ML estimates for real and hypothetical materials.

## Ba₂Zn₅In₃Sn₅Rh₅(211) (P4/mmm)
an ML model of the study of adsorption in HSE06 (starting from r²SCAN's structures) results
E_ads(Cl) from HSE06: -1.7 eV

## amorphous SiO₂/HfO₂ stack with an oxide layer whose cations are 75% niobium and 25% protactinium
ML-r²SCAN results
remark: a learned potential made the glass; this method failed a lab check; the HfO2 is largely crystalline
V_th shift: -0.22 V

## BiNiF₅ (C2/c)
ML-r²SCAN+U results
shear modulus G: 26 GPa

## VN (100)/1L-PtTe₂ junction
ML-r²SCAN+rVV10 results
rigid work of separation: 0.7 J/m^2

## In0.25Al0.75N/InN on ZnO(0001)
ML-HSE06 with spin–orbit coupling results
remark: this method failed a lab check
electron barrier from the first layer into the second layer: -1.4 eV

## junction between La₀.₅Bi₀.₅ScO₃ and PbTiO₃ on NaSbO₃(001)
an ML model of a dielectric-dependent hybrid with spin–orbit coupling results
remark: this method failed a lab check
electron barrier from the first layer into the second layer: -1.2 eV

## Na₃Fe₂O₆ (C2), migration of the iron vacancy, ion charge: 2, path: the easiest
ML-r²SCAN on a learned potential's paths results
E_m: 1.6 eV

## Cu3PdI8 (C2/m)
ML-r²SCAN+U+rVV10 results
E_form: -0.2 eV atom⁻¹

## amorphous Ge34Sb22Se27As17
ML-r²SCAN+D3 results
remark: a learned potential made the glass
ΔE_f: 0.0 eV atom⁻¹

## amorphous SiO₂/HfO₂ interface modified by a layer of molybdenum oxide
ML-r²SCAN results
remark: a learned potential made the glass; this method failed a lab check; the HfO2 is largely crystalline
V_th shift: -0.25 V

## Ti₂PdPt₅ (Pbam)
ML-r²SCAN results
E_form: -0.9 eV atom⁻¹

## La₆Pt₅Au (C2/m)
ML-r²SCAN results
resistivity ρ at 300 K: 25 μΩ cm